Neither calculated nor measured, every value below is a machine-learned model's estimate of what the named method would find. Some random noise has been added.

In the ML-estimated r2SCAN+rVV10 description of Tl(0001) on rock salt-type KBr(001) with 7.0e14 carbon atoms per square centimetre where the two meet (remark: this method failed a lab check: a work of adhesion's change between two substrates), the work of adhesion (energy per area to part the interface into relaxed surfaces, leaving the impurity where the energy is lower) is 0.3 J/m^2.
Using ML-estimated r2SCAN+rVV10, we find that the impurity-modified work of separation for a layer of Nb(110) on a substrate of CuAl2-type Ta2B(101) with an amount of nitrogen equivalent to 0.50 ML sandwiched between them (remark: this method has passed no lab check, and failed one on pairs that react) is 4.0 J/m^2.
Modelling TiAl(101) deposited over fluorine at 9.3 atoms per nm² on Al-terminated 211 MAX-type Ti2AlN(0001) (remark: this method has passed no lab check, and failed one on pairs that react) with ML-estimated r2SCAN+rVV10, one finds that the work of separation after relaxation is 0.8 J/m^2.
For a film of Ir(111) on wurtzite-type GaN(10-10) with boron at 3.0 atoms per nm² at the interface (remark: this method failed its lab check), we find the ML-estimated r2SCAN+rVV10 work of separation to be 2.9 J/m^2.
With exchange and correlation described by ML-estimated r2SCAN+rVV10, the work of adhesion (energy per area to part the interface into relaxed surfaces, leaving the impurity where the energy is lower) for a film of Sn(100) on β-YF3-type YF3(010) with 0.83 ML of silicon at the interface (remark: this method failed a lab check: a work of adhesion's change between two substrates) is 0.3 J/m^2.
[ML-estimated r2SCAN+rVV10] The work of separation (relaxed separated slabs minus the joined interface, per unit area, with the impurity on its preferred side) for Ru-terminated caesium chloride-type RuSi(111) covered first with fluorine at 11.7 atoms per nm² and then with CuAu(101) (remark: this method has passed no lab check, and failed one on pairs that react) is 0.7 J/m^2.
As for an overlayer of Mo(110) on CrB-type VB(101) with 2.2 chromium atoms per square nanometre at the buried interface (remark: not checked against measurements), the relaxed work of adhesion with ML-estimated r2SCAN comes out at 4.6 J/m^2.
Here the separation energy per unit area (after relaxation, impurity kept on the side that minimizes the energy) for Ru(0001) in contact with O-terminated delafossite-type PdCoO2(0001) across an interface containing sulfur at 0.43 monolayer coverage (remark: not checked against measurements) is given by ML-estimated r2SCAN as about 0.1 J/m^2.
With the ML-estimated r2SCAN functional, the work of separation for Nb-terminated aluminium diboride-type NbB2(0001) coated with Be(0001), with an amount of carbon equivalent to 0.46 ML at the boundary (remark: not checked against measurements) works out to 4.1 J/m^2.
System: the Tl(0001)-on-MnP-type PtSi(011) interface carrying 8.6e14 atoms/cm² of hydrogen (remark: not checked against measurements); functional: ML-estimated r2SCAN; work of adhesion (energy per area to part the interface into relaxed surfaces, leaving the impurity where the energy is lower): 0.03 J/m^2.
For N-terminated ε-Fe2N-type Ta2N(11-21) coated with Mo(110), with chlorine impurities at 5.9e14 cm⁻² at the boundary (remark: not checked against measurements), the relaxed separation work (lower of the values for leaving the impurity on the film or on the substrate) at the ML-estimated r2SCAN level of theory is 0.1 J/m^2.
With ML-estimated r2SCAN, the relaxed separation work (lower of the values for leaving the impurity on the film or on the substrate) for the Sc(0001)-on-TaN-terminated TaN(0001) (ε-TaN type) interface carrying 4.3 atoms of oxygen per square nanometre (remark: not checked against measurements) is about 4.5 J/m^2.
